| Compound | Symmetry | System | Functional | Remark | Result |
|---|---|---|---|---|---|
| Li₃Ca₂Mg₇Ag₃As₈ | P1̄ | - | ML-r²SCAN+rVV10 | - | heat of formation -0.78 eV per atom |
| amorphous Ta76Al11La7W6 oxynitride with 28% N | - | - | ML-r²SCAN+rVV10 | a learned potential made the glass | mass per unit volume 7.85 g/cm³ |
| CrTe₂Os₃Pt | Fm3̄m | - | ML-r2SCAN | - | average linear thermal expansivity at T = 300 K 8.8 ×10⁻⁶ K⁻¹ |
| single-layer GaTe supported on Fe (100) | - | - | ML-r²SCAN+rVV10 | - | Wad (unrelaxed) 1.55 J/m² |
| cubic FeNi₃ (100)/cubic PtP₂ (100) stack | - | - | ML-r²SCAN+rVV10 with HSE06 band edges | this method failed a lab check | electron barrier height 1.04 eV |
| single-layer MoTe₂ supported on Pd (110) | - | - | ML-r²SCAN+rVV10 | - | Wad (unrelaxed) 1.70 J/m² |
| Ni3TiO5 | P1 | - | ML-r²SCAN+U | - | incompressibility 190 GPa |
| InAs₀.₁₂₅P₀.₇₅Sb₀.₁₂₅/Al₀.₈₁₂₅In₀.₁₈₇₅As heterojunction (substrate: In₀.₆₂₅Al₀.₃₇₅As(001)) | - | - | ML-HSE06+SOC | this method failed a lab check | Ec(In₀.₁₈₇₅Al₀.₈₁₂₅As) - Ec(InAs₀.₁₂₅P₀.₇₅Sb₀.₁₂₅) 0.61 eV |
| V4Zn6Ga2CoNi3 | P-43m | - | ML-r²SCAN+rVV10 | - | incompressibility 155 GPa |
| Ag (elemental silver) | - | Rh in dilute solid solution | ML-r2SCAN | - | heat of solution ΔH_sol from the pure element 0.75 eV |
| amorphous La74Mg16Si10 oxynitride with 13% N | - | - | ML-r²SCAN+rVV10 | a learned potential made the glass | ΔE_form -3.21 eV per atom |
| amorphous Si–As–Sb–Se (11 at.% Si, 34 at.% As, 41 at.% Sb and 14 at.% Se) | - | - | an ML model of a learned potential | - | density (d) 5.11 g/cm³ |
| TaAl2 | Fddd | - | ML-PBEsol | - | ρ(300 K) 18.9 μΩ cm |
| BiCuCl4 | P4122 | at 300 K | ML-r²SCAN+rVV10 | - | kL (no isotope scattering) 0.65 W/m-K |
| CdSn₄Se₅ | I4/m | - | ML-r²SCAN+rVV10, from the Fermi surface | - | mean plasma frequency 0.99 eV |
| Mn₈Ru | I4/mmm | - | ML-r2SCAN | - | ρ(300 K) 45.8 μΩ cm |